NaLiGa2F10 (P4122) was studied in ML-r2SCAN, where its predicted least direct gap with spin-orbit coupling equals 3.09 eV.

Within ML-r²SCAN+rVV10, AgPF6 (R-3m, No. 166) is found to have a predicted least direct gap with spin-orbit coupling of 4.09 eV.

Within ML-HSE06, TlZnAsO4 (P21, No. 4) is found to have a predicted least direct gap with spin-orbit coupling of 4.58 eV.

N2SSe2 (C2/m, No. 12) was studied in ML-r²SCAN+rVV10, where its predicted least direct gap with spin-orbit coupling equals 1.20 eV.

Within ML-r²SCAN+rVV10, CeScBr6 (P1, No. 1) is found to have a predicted least direct gap with spin-orbit coupling of 1.26 eV.

Within ML-HSE06, Ba2SnSb2 (Cmc21, No. 36) is found to have a predicted least direct gap with spin-orbit coupling of 0.61 eV.

Within ML-HSE06, TlBiSe3 (Cc, No. 9) is found to have a predicted least direct gap with spin-orbit coupling of 0.76 eV.

Within ML-HSE06, MgGeSe (Pmn21) is found to have a predicted least direct gap with spin-orbit coupling of 1.22 eV.